Properties predicted by machine learning (not first-principles results)

* CsNdW2O8 (space group C2/c, no. 15): ML-r2SCAN electronic permittivity 4.0